## Ca2SiO4 [Pnma]
ML-HSE results
εs: 7.6

## Ca₂ZnF₆ [P2₁/c, monoclinic]
ML-r²SCAN results
εs: 7.1

## SrCaMn₂Zn₂As₄ [I4₁/a, tetragonal]
ML-r²SCAN results
εs: 21.0

## PdRhSbO4 [Pnma]
ML-r2SCAN+U, with HSE06's ε∞ results
εs: 13.5

## Ba₂SrPbSe₄ [P2/m, monoclinic]
ML-r2SCAN and r2SCAN+rVV10 results
εs: 25.5

## Co₂BPb₂S₄O₃ [P1̄, triclinic]
ML-r2SCAN+U, with HSE06's ε∞ results
εs: 19.4

## Tl2Fe2O3F2 [C2/m]
ML-r²SCAN results
εs: 25.5

## LiBeScO₃ [P1̄, triclinic]
ML-PBE0 results
εs: 12.4

## La₂ScCrS₆ [P2₁/c, monoclinic]
ML-r²SCAN results
εs: 21.7

## Ba₈LuCr₇F₄₀ [I4/mmm, tetragonal]
ML-r2SCAN+U and HSE06 results
εs: 7.8

## AgBiCu₂₃As₇S₃₂ [Cmm2, orthorhombic]
ML-r²SCAN results
εs: 15.1

## YSn₂TaN₄ [Pbca, orthorhombic]
ML-r2SCAN and r2SCAN+rVV10 results
εs: 27.8

## CuIn₅Te₈ [P4̄2m, tetragonal]
ML-r2SCAN and r2SCAN+rVV10 results
εs: 13.3

## Li₂Nb₄O₁₁ [I4₁/a, tetragonal]
ML-r²SCAN results
εs: 46.7

## Rb2AlSe2 [Immm]
ML-r2SCAN and r2SCAN+rVV10 results
εs: 7.1

## AcAlGe2O7 [P-1]
ML-r2SCAN and HSE06 results
εs: 11.6

## ScAlGeIrO₇ [Pmmn, orthorhombic]
ML-HSE results
εs: 15.8

## Li₄U₃V₃CuCO₂₁ [P2₁/c, monoclinic]
ML-r2SCAN and HSE06 results
εs: 10.1

## Rb₂MnGeSe₄ [I4̄, tetragonal]
ML-r2SCAN and HSE06 results
εs: 8.0

## Ca₂Zr₃O₈ [P6₃mc, hexagonal]
ML-r2SCANh results
εs: 15.6

## FeTiF5 [Pnma]
ML-r2SCAN+U, with HSE06's ε∞ results
εs: 6.9

## FrSrLaF₆ [P3, trigonal]
ML-PBE0 results
εs: 10.9

## ZnSnF₄ [C2/c, monoclinic]
ML-r²SCAN results
εs: 32.5

## FeTi6TaO16 [C2/m]
ML-r2SCAN and HSE06 results
εs: 119